Surrogate-model predictions

* α-quartz SiO2 [P3221], vacancy of Si next to interstitial K: surrogate hybrid DFT (HSE06) (remark: shallow levels aren't counted) E_c − ε(-2/-3) 2.44 eV